Estimates, from a fitted model

Table. ML-estimated thermal conductivity k [W/m·K].
Ti(SO3)2 (P21/c) 2.5
SiVAg5S7 0.37
Ca3Ge3H2O10 2.8
CdGeP1.29As0.71 4.4
Hf0.06Zr0.94C0.91 29
KGdW1.7Ir0.3O8 3.0
CsYS2 (R-3m, no. 166) 2.3
NaTl2I3 0.28
LiSnN 6.2
W1.8Co0.2 28
Rb3Bi2Br6Cl3 0.27
Hg2HfS4 (I4/mmm) 0.8
Sr3Ta2S8 0.8
Na0.315Cu0.135Ag0.5AlTe2 0.77
CrAgTe2 (R3m) 0.61
TmFe2As3 3.0
SiBAuO5 9
AuHoSi4 21
CaNdSeO 14
Rb2SnI1.88Br0.12Cl2 0.39
ZrV2FeH8O12 1.8
Rb2AgBiBr6 (Fm-3m) 0.37
LiY0.56Lu0.44F4 4.2
MgSi2N2O2 10